La3InRh2O9(0001) (P63/mmc, hexagonal), from the bulk band edges
functional: ML-HSE06
E_vac − E_VBM: 5.02 eV

La4Rh2InGe4 (C2/m, monoclinic)
functional: ML-r2SCAN
ΔE_f: -0.91 eV per atom

CaGe2O5 (P-1, triclinic), nitrogen at the oxygen position (N_O)
functional: ML-HSE06
remark: further charges may be stable
(1-/0) defect level above the top of the valence band: 2.08 eV

melt-quenched amorphous germanium-tellurium-sulfur (43 at.% Ge, 47 at.% Te and 10 at.% S)
functional: ML-r2SCAN+D3
remark: a learned potential made the glass
energy of formation (E_form): 0.01 eV per atom

tin (Sn) (I41/amd, tetragonal), dilute Co solute
functional: ML-r2SCAN
heat of solution with respect to the pure elemental solute: 1.30 eV

interface between a-B0.8Dy0.2O1.5 and 4H-SiC
functional: ML-r2SCAN with hybrid band edges
remark: a learned potential made the glass; this method failed a lab check; 4f levels left out
conduction band offset (CBO, barrier for electrons): 2.45 eV

Ag3GaSiO5 (R-3, rhombohedral)
functional: ML-PBE0
low-frequency dielectric constant: 11.0

CaAg2Al3 (P6/mmm, hexagonal)
functional: ML-PBEsol
rigidity modulus: 51 GPa

orthorhombic perovskite-type CaSnO3(001)/Ta(110) interface
functional: ML-r2SCAN+rVV10 with HSE06 band edges
n-type SBH: 0.15 eV

Ho3GaO6 (Cmc21, orthorhombic), at T = 300 K
functional: ML-r2SCAN
k_L (no isotope scattering): 6.0 W/(m·K)

SiO2/HfO2 (amorphous, oxide dipole layer with Rb/Al = 75/25)
functional: ML-r2SCAN
remark: a learned potential made the glass; this method failed a lab check; the HfO2 is largely crystalline
Vth change: -1.631 V

GaAu2N3 (Cc), N on Ga's site
functional: ML-r2SCAN with HSE06 band edges
remark: further charges may be stable
(1-/0) defect level above the top of the valence band: 1.25 eV

Mn2CoZn (Fm-3m, cubic), neutral manganese-site vacancy (V_Mn), Mn-rich limit
functional: ML-r2SCAN
defect formation energy: 1.31 eV

ThS2(001)/GdAlO3(100), coincidence cell 3
functional: ML-r2SCAN+rVV10
remark: this method failed a lab check
work of interfacial separation: 1.43 J m⁻²

Ag2As2P2PtAu (I-42d, tetragonal)
functional: ML-r2SCAN
ħω_p: 3.39 eV

K3Ag6Ge2Sb3S20 (P3, trigonal)
functional: ML-r2SCAN+rVV10
ΔE_f: -0.41 eV per atom

Ge(111)/GdSi interface
functional: ML-r2SCAN
interfacial energy σ: -0.09 J m⁻²

HgPb7(111) (Fm-3m, cubic)
functional: ML-r2SCAN
work function: 3.80 eV

KGaTe2 (I4/mcm, tetragonal)
functional: ML-r2SCAN+rVV10
remark: without LO-TO splitting
top zone-centre optical mode: 227 cm^-1

Sn4As3 (Amm2, orthorhombic)
functional: ML-r2SCAN+rVV10
ΔE_f: -0.05 eV per atom

K3TlSe9Br7 (P1)
functional: ML-r2SCAN+rVV10
estimated bandgap energy: 0.75 eV

GaF5 (C2/c, monoclinic)
functional: ML-r2SCAN+rVV10
effective mass of holes: 11.1 m₀

melt-quenched amorphous Hf15.8Si7.7Zr7Al6.3O48.7N14.5
functional: ML-r2SCAN+rVV10
remark: a learned potential made the glass
density: 6.56 g cm⁻³

LuMoO3(121) (Pnma, orthorhombic)
functional: ML-r2SCAN
E_vac − E_VBM: 4.24 eV

melt-quenched amorphous Hf26.7Zr8.4O53.8N11
functional: ML-r2SCAN
remark: a learned potential made the glass
dielectric constant κ (static): 22.7

V3Zr gate electrode on a-Al2O3
functional: ML-r2SCAN
remark: a learned potential made the glass; this method failed a lab check
effective workfunction Φ_eff: 3.65 eV

Ba3Zr2TeO9 (C2/m, monoclinic)
functional: ML-r2SCAN+U
conduction-band effective mass: 0.68 m₀

N10H17 (P-1, triclinic)
functional: ML-HSE06+D3
estimated bandgap energy: 3.70 eV

interface between a-P0.6Zr0.4O2.3 and GaN
functional: ML-r2SCAN with hybrid band edges
remark: a learned potential made the glass; this method failed a lab check
conduction band offset (CBO, barrier for electrons): 3.19 eV

melt-quenched amorphous aluminum-arsenic-selenium (15 at.% Al, 16 at.% As and 69 at.% Se)
functional: ML-r2SCAN with HSE06's shift
remark: a learned potential made the glass; this method failed a lab check
estimated optical band gap (Tauc): 1.58 eV

Y3TiN4 (P2/m)
functional: ML-r2SCAN
ΔE_f: -1.85 eV per atom

Zn3Ta7O20 (P3m1, trigonal), neutral oxygen-site vacancy (V_O), O-rich limit
functional: ML-r2SCAN
defect formation energy: 4.28 eV